Machine-learning estimates, not calculations

compound & functional & remark & W$_{sep}$ [J/m²] \\
\hline
TiSi$_{2}$ (111) [Fddd]/cubic La (100) & ML-r²SCAN+rVV10 & - & 2.75 \\
cubic ScPd$_{3}$ (100)/cubic Sr$_{3}$SnO (100) & ML-r²SCAN+rVV10 & - & 2.13 \\
P63/mmc Hf(10-10) on P63/mmc Lu(0001) & ML-r²SCAN+rVV10 & - & 3.33 \\
I4/mcm Ta2B(101) on Fm-3m TbTe(100) & ML-r²SCAN+rVV10 & - & 2.02 \\
orthorhombic Ag$_{3}$Sn (100)/TiSi$_{2}$ (111) [Fddd] & ML-r²SCAN+rVV10 & - & 1.38 \\
Pmn21 AgCd2GaS4(010) on P-3m1 AgScSe2(10-10) & ML-r²SCAN+rVV10 & - & 0.87 \\
I41/a CaZnF4(101) on P-3m1 MgBe2N2(0001) & ML-r²SCAN+rVV10 & - & 1.23 \\
orthorhombic Fe$_{3}$Al$_{2}$Si$_{4}$ (001)/rhombohedral LiPb (10-11) & ML-r²SCAN+rVV10 & - & 1.81 \\
cubic ZrRh$_{3}$ (100)/orthorhombic CaAg (001) & ML-r²SCAN+rVV10 & - & 2.96 \\
ZrSi2-type HfGe$_{2}$ (021)/trigonal Sb$_{2}$Te (0001) & ML-r²SCAN+rVV10 & - & 0.68 \\
Ca (111) deposited on Si-ended CoSi (111) & ML-r²SCAN+rVV10 & this method has passed no lab check, and failed one on pairs that react & 2.61 \\
hcp Os (0001)/anti-ThCr2Si2-type Gd$_{2}$BiO$_{2}$ (001) & ML-r²SCAN+rVV10 & - & 3.45 \\
Pbam Y4C5(010) on Fm-3m Cu(100) & ML-r²SCAN+rVV10 & - & 2.56 \\
fcc Au (110)/orthorhombic YCuS$_{2}$ (100) & ML-r²SCAN+rVV10 & this method failed a lab check: work of separation & 1.05 \\
I4/mcm CuAl2(101) on Pnma TcP3(100) & ML-r²SCAN+rVV10 & this method failed a lab check: work of separation & 2.02 \\
Pt (111) deposited on ZrN (001) & ML-r²SCAN+rVV10 & this method has passed no lab check, and failed one on pairs that react & 4.01 \\
hexagonal Ti (10-10)/grossite CaAl$_{4}$O$_{7}$ (100) & ML-r²SCAN+rVV10 & this method failed a lab check: work of separation & 1.88 \\
tetragonal Ta$_{5}$Si$_{3}$ (110)/fcc Al (111) & ML-r²SCAN+rVV10 & - & 3.51 \\
Pm-3m PrHg(111) on P63/mmc Nb2GaC(0001) & ML-r²SCAN+rVV10 & - & 2.83 \\
cubic C (110)/orthorhombic Sr$_{3}$GeO (001) & ML-r²SCAN+rVV10 & - & 1.55 \\
fcc Al (110)/rhombohedral RbErO$_{2}$ (0001) & ML-r²SCAN+rVV10 & this method failed a lab check: work of separation & 0.28 \\
hexagonal Ho (0001)/D0a TaNi$_{3}$ (010) & ML-r²SCAN+rVV10 & - & 4.33 \\
Fd-3m Pd13Te3(100) on Cmce KO(010) & ML-r²SCAN+rVV10 & this method failed a lab check: work of separation & 0.92 \\
fcc Pt (100)/monoclinic As$_{2}$Te$_{3}$ (100) & ML-r²SCAN+rVV10 & this method failed a lab check: work of separation & 2.76 \\
trigonal CaO$_{2}$H$_{2}$ (0001)/tetragonal AuI (001) & ML-r²SCAN+rVV10 & - & 0.2 \\
tetragonal ZrAl$_{3}$ (001)/orthorhombic PdP$_{2}$O$_{6}$ (010) & ML-r²SCAN+rVV10 & this method failed a lab check: work of separation & 1.45 \\
tetragonal Hf$_{3}$Ge$_{2}$ (110)/monoclinic AlNbO$_{4}$ (110) & ML-r²SCAN+rVV10 & this method failed a lab check: work of separation & 2.26 \\
hexagonal Ta$_{3}$AlC$_{2}$ (0001)/hexagonal PdTe (0001) & ML-r²SCAN+rVV10 & - & 3.45 \\
Y(0001) on PdSi(111) (MnP structure) & ML-r²SCAN+rVV10 & this method has passed no lab check, and failed one on pairs that react & 3.34 \\
rock-salt HoS (100)/cubic LuRh$_{2}$ (111) & ML-r²SCAN+rVV10 & - & 2.33 \\
antiperovskite Ti$_{3}$AlN (110)/cubic V$_{3}$Sn (100) & ML-r²SCAN+rVV10 & - & 4.26 \\
cubic BaMoO$_{3}$ (110)/antifluorite K$_{2}$Te (110) & ML-r²SCAN+rVV10 & this method failed a lab check: work of separation & 0.75 \\